ML-HSE06 gives the (0001) surface of Ca3MgNb2O9 (P-3m1) (from the bulk band edges) a VBM depth below vacuum of 5.17 eV.